Every entry in this file is a machine-learned estimate of what the listed functional would return, not a calculated or measured result. Some random noise has been added.

For Bi at a site normally held by Si at the interface between Ca (fcc) and Si (110) (remark: an idealized interface), the interfacial segregation energy (energy at the preferred interface site, taking the semiconductor interior as zero) expected from estimated r²SCAN is -2.0 eV.
For O at an interstitial site sitting between the LaS film and the Ge (100) surface (remark: an idealized interface), we find the estimated r²SCAN best-site segregation energy to be -2.5 eV.
As for an interstitial Mo atom in the interfacial region of Na/SiGe (110) (remark: an idealized interface), the interfacial segregation energy with estimated r²SCAN comes out at -1.28 eV.
With estimated r²SCAN, the best-site segregation energy for B on the Si sublattice at the buried interface of NbGe2-covered Si (111) (remark: an idealized interface) is about -0.9 eV.
The short answer is that the estimated r²SCAN dopant segregation energy (best interface site relative to the semiconductor interior, negative if the interface is preferred) for a substitutional C atom at the Si (100) face beneath a layer of YPd3 (remark: an idealized interface) is about -0.5 eV.
Estimated r²SCAN | In at a site normally held by Ge at the interface that Ge (100) forms with ZrSi (remark: an idealized interface) | segregation energy (dopant energy at the best interface site minus that inside the semiconductor) | -0.8 eV
Estimated r²SCAN | one Mo atom in an interstitial position at the interface of Si (111) with an overlayer of Bi (remark: an idealized interface) | segregation energy per atom (most stable interface position minus a position inside the semiconductor) | about -0.6 eV
For the Ni_i defect placed at the WB-on-Si (110) interface (remark: an idealized interface), the segregation energy (dopant energy at the best interface site minus that inside the semiconductor) at the estimated r²SCAN level of theory is about -1.3 eV.
The estimated r²SCAN data give the bulk-to-interface segregation energy for the a-Hf0.5Zr0.5O1.45N0.36/Si (100) heterointerface hosting interstitial Pt (remark: an idealized interface; a learned potential made the glass) as -1.3 eV.
For the interface segregation energy of an interface between ZrRh3 and Ge (110) containing C at an interstitial site (remark: an idealized interface), estimated r²SCAN yields about -1.7 eV.
